crystal	method	valence offset (film less substrate) [eV]
hexagonal MoSe$_2$ (0001)/cubic GaAs (111)A heterointerface, lattice match 2	ML-r2SCAN+rVV10 with HSE06 band edges	-0.79
P41212 SiO2(101) on P-62m CaAgAs(10-10)	ML-r2SCAN+rVV10 with HSE06 band edges	-4.82
trigonal SrZn$_2$As$_2$ (0001)/trigonal Ge$_2$Sb$_2$Te$_5$ (0001) heterointerface, lattice match 2	ML-r2SCAN+rVV10 with HSE06 band edges	0.30
cubic Mg$_2$Ge (111)/cubic ScAuSn (100) heterointerface	ML-r2SCAN+rVV10 with HSE06 band edges	-0.55
Pca21 HfO2(100) on P42/mnm SnO2(100)	ML-r2SCAN+rVV10 with HSE06 band edges	0.01
orthorhombic SrSnO$_3$ (001)/monoclinic Ta$_2$O$_5$ (100) heterointerface	ML-r2SCAN+rVV10 with HSE06 band edges	-0.45
tetragonal FeF$_2$ (110)/tetragonal CdZnTe$_2$ (100) [zincblende (110)] heterointerface	ML-r2SCAN+rVV10 with HSE06 band edges	-0.63
monoclinic Al$_2$O$_3$ (100)/cubic SrTiO$_3$ (110) heterointerface	ML-r2SCAN+rVV10 with HSE06 band edges	0.41
C2/c CaGa4O7(20-1) on I-42d MgGeAs2(001)	ML-r2SCAN+rVV10 with HSE06 band edges	-2.98
Fm-3m NaCl(100) on P63/mmc SrCuAs(10-10)	ML-r2SCAN+rVV10 with HSE06 band edges	-5.25
tetragonal MgGeAs$_2$ (001)/tetragonal PbTiO$_3$ (210) heterointerface	ML-r2SCAN+rVV10 with HSE06 band edges	1.70
cubic ScPtSb (110)/monoclinic YNbO$_4$ (010) heterointerface	ML-r2SCAN+rVV10 with HSE06 band edges	4.68